Throughout this document, values are a machine-learned model's estimates of what the named functional would produce, not calculations or measurements. Some random noise has been added.

What does ML-predicted HSE06 give for the defect-pair binding energy of a pair of adjacent defects in Ge (Fd-3m) comprising one Hf atom in place of a host Ge atom and interstitial Al (remark: all defects neutral)? 3.09 eV.
ML-predicted HSE06 predicts the full dissociation energy (cost of separating the cluster into a vacancy and individual dopants, all neutral) for a dopant-vacancy complex of composition Ge2Al2V in Si (Fd-3m) to be 3.46 eV.
ML-predicted HSE06 binding energy (drop in energy from two distant neutral defects to one neutral pair) for interstitial Ru as a nearest neighbour of an extra B atom between lattice sites in germanium: 2.4 eV.
According to ML-predicted HSE06, the pairing energy (isolated neutral defects minus neutral pair, positive if bound) for W on the Si sublattice directly beside Cd at a site normally held by Ge in SiGe (F-43m) equals about 0.0 eV.
The ML-predicted HSE06 data give the binding energy for Li substituting for Ge as a nearest neighbour of an interstitial Zn atom in germanium (remark: all defects neutral) as 2.4 eV.
Based on ML-predicted HSE06, the overall cluster binding energy (all species neutral, positive when more stable than the fully separated parts) for a vacancy whose nearest neighbours include three In and one Ga in Si is estimated at about 6.20 eV.
ML-predicted HSE06 | an interstitial Cr atom bound to the S4V complex in Si (remark: all defects neutral) | interstitial trapping energy | about 0.60 eV
With ML-predicted HSE06, the pair binding energy (energy of the isolated neutral defects minus that of the neutral pair) for the 1NN complex of one Ti atom in an interstitial position with the W_i defect in Si is 1.2 eV.
